crystal & symmetry & case & theory & remark & result \\
\hline
CaZrO3 (001) with a Pd (001) overlayer & - & - & ML-r2SCAN+rVV10 with HSE06 band edges & - & electron Schottky barrier 2.51 eV \\
Mn(C2H8N2)(C2O4) & P-1 & - & ML-r2SCAN+rVV10 & - & formation energy per atom -0.65 eV/atom \\
amorphous Al0.41La0.25Ti0.23Ba0.11O1.56 & - & - & ML-r2SCAN+rVV10 & a learned potential made the glass & density ρ 4.50 g cm⁻³ \\
ZrS2 & P-3m1 & Nb on the Zr site (NbZr), at the chemical potential limit most favorable to the defect & ML-r2SCAN+rVV10 with HSE06 band edges & further charges may be stable & formation energy with the Fermi level at midgap 0.52 eV \\
Y2SiSe & Pmmn & - & ML-DFT (r2SCAN) & - & formation energy per atom -1.52 eV/atom \\
B solute in Rh at 900 K & - & - & ML-DFT (r2SCAN) & - & grain boundary segregation free energy -1.12 eV \\
AgHf on amorphous ZrO2 & - & - & ML-DFT (r2SCAN) & a learned potential made the glass & work of separation with slabs frozen at the interface geometry 2.68 J m⁻² \\
AgMg2GaO4 & P3 & neutral vacancy on the Ag sublattice (VAg), Ag-rich chemical potentials & ML-r2SCAN+rVV10 & - & defect formation energy 0.96 eV \\
F2Sr5In9 & P4/nmm & In and F on each other's sites, charge: 0 & ML-DFT (r2SCAN) & - & formation energy of a pair of neighbouring anti-site defects 2.18 eV \\
Mg29Zr14Zn3Ga2Bi14(151) surface & Cmmm & - & ML-DFT (r2SCAN) & - & vacuum work function 3.64 eV \\
Ca2MgRhO6 & P21/c & - & ML-hybrid DFT (HSE06) & - & high-frequency dielectric constant ε∞ 7.33 \\
Ag3Au(SO4)Te & P21 & I on the S site (IS) & ML-hybrid DFT (HSE06) & further charges may be stable & (0/−1) thermodynamic transition level above the valence band edge 1.06 eV \\
largely disordered AlPt on amorphous SiO2 & - & - & ML-DFT (r2SCAN) & a learned potential made the glass & work of separation with slabs frozen at the interface geometry 1.09 J m⁻² \\
AgMnSnSe4 & Imma & - & ML-DFT (r2SCAN) & without LO-TO splitting & highest-frequency Γ mode without LO–TO splitting 243 cm-1 \\
Sc2MoN4 & Fd-3m & temperature: 300 & ML-DFT (r2SCAN) & - & average lattice thermal conductivity κL at room temperature without isotope scattering (Boltzmann transport equation, r2SCAN) 18.0 W/(m·K) \\
amorphous Fe77N12P11 & - & - & ML-DFT (r2SCAN) & a learned potential made the glass & density ρ 7.07 g cm⁻³ \\
Y4Ag2GaAl & R-3m & (02-21) surface & ML-DFT (r2SCAN) & - & vacuum work function 3.27 eV \\
Y2RhAg2 & C2/m & - & ML-DFT (r2SCAN) & - & formation energy per atom -0.47 eV/atom \\
monolayer Bi2Se3 contacted by Zn (10-10) & - & - & ML-r2SCAN+rVV10 with HSE06 band edges & this method failed a lab check & electron Schottky barrier -0.78 eV \\
amorphous Na11P8Se64S17 & - & - & ML-r2SCAN+rVV10 & a learned potential made the glass & Young's modulus E 13.5 GPa \\
RuAl2 & Fddd & Mn on the Al site (MnAl), at the chemical potential limit most favorable to the defect & ML-r2SCAN with HSE06 band edges & further charges may be stable & formation energy with the Fermi level at midgap 0.63 eV \\
Hf12MnGe3 & Pmmm & - & ML-DFT (r2SCAN) & - & G-modulus 62 GPa \\
Sc3SiP2 & Fddd & (010) surface & ML-r2SCAN+rVV10 & - & surface energy σ 1.08 J m⁻² \\
P-6m2 InSe(0001) on P42/mnm SnO2(110) & - & - & ML-r2SCAN+rVV10 with HSE06 band edges & - & hole barrier from InSe into SnO2 2.94 eV \\